Output of a DFT surrogate.

crystal; method; remark; n-type SBH [eV]
cubic CoSi(100)/cubic ScN(100) contact; ML-r2SCAN+rVV10 with HSE06 band edges; this method failed a lab check; 0.05
tetragonal Zr2Ni(110)/cubic Ge(111) contact, fit 3; ML-r2SCAN+rVV10 with HSE06 band edges; this method failed a lab check; 0.49
orthorhombic CoB(210)/Ba2ZrSe4(001) (I4/mmm) contact; ML-r2SCAN+rVV10 with HSE06 band edges; this method failed a lab check; -0.59
hexagonal Pd2Si(11-21)/rhombohedral MnTiO3(01-12) contact; ML-r2SCAN+rVV10 with HSE06 band edges; this method failed a lab check; 1.37
Fm-3m Co(110) on P21/c NdCuS2(001); ML-r2SCAN+rVV10 with HSE06 band edges; "this method failed a lab check; 4f levels left out"; 0.88
hexagonal Ru(10-10)/cubic ZnGa2O4(100) contact; ML-r2SCAN+rVV10 with HSE06 band edges; this method failed a lab check; 0.86
tetragonal WSi2(001)/perovskite GdGaO3(001) contact; ML-r2SCAN+rVV10 with HSE06 band edges; "this method failed a lab check; 4f levels left out"; 1.80
Pm-3n Cr3Si(100) on P2/c GdTaO4(001); ML-r2SCAN+rVV10 with HSE06 band edges; "this method failed a lab check; 4f levels left out"; 1.41